At the ML-r2SCAN with HSE06 band edges level, a silicon-on-aluminum substitution in monoclinic Sr6La2Al4O15 (C2, monoclinic) (under the most favorable growth conditions for the defect) (remark: further charges may be stable) shows a defect formation enthalpy with the Fermi energy at midgap of -1.03 eV.
At the ML-r2SCAN with HSE06 band edges level, a missing sulfur atom in triclinic C30H28N2S16 (P-1, triclinic) (under the most favorable growth conditions for the defect) (remark: further charges may be stable) shows a defect formation enthalpy with the Fermi energy at midgap of 0.34 eV.
According to ML-r2SCAN+rVV10 with HSE06 band edges, S vacancy in Bi2SiS5 (C2/c) (in the growth that favours it most) (remark: further charges may be stable) has a defect formation enthalpy with the Fermi energy at midgap of 0.38 eV.
According to ML-r2SCAN+rVV10 with HSE06 band edges, an antimony-on-aluminum substitution in tetragonal CaAl2Te4 (P4/nbm, tetragonal) (under the most favorable growth conditions for the defect) (remark: further charges may be stable) has a defect formation enthalpy with the Fermi energy at midgap of 1.04 eV.